the NiSi2(110)/monolayer BiOI junction was studied in ML-r²SCAN+rVV10, where its unrelaxed work of separation W_sep equals 0.29 J/m^2.

Mn8Sb16O33 [Pm] was studied in ML-HSE06 hybrid DFT, where its estimated bandgap equals 2.20 eV.

tetragonal InGaP2(001) [zincblende (100)] with an orthorhombic AgCuS(010) overlayer was studied in ML-r²SCAN+rVV10 (remark: this method failed a lab check), where its separation work equals 0.90 J/m^2.

Within ML-r2SCAN meta-GGA, Hf11AlN9 [Pmm2] is found to have a rigidity modulus of 146 GPa.

Within ML-r2SCAN meta-GGA, Mg3Pt deposited on amorphous Al2O3 (remark: a learned potential made the glass) is found to have an unrelaxed work of separation of 1.70 J/m^2.

The (11-21) face of ErCu4Co [P-6m2, no. 187] was studied in ML-r2SCAN meta-GGA, where its work function Φ equals 4.04 eV.

Within ML-r2SCAN meta-GGA, BaPd2Au3 [P6/mmm] is found to have a ħω_p of 4.55 eV.

The (011) face of EuIn2Se2S2 [Cccm, no. 66] was studied in ML-r2SCAN meta-GGA, where its surface energy σ equals 0.36 J/m^2.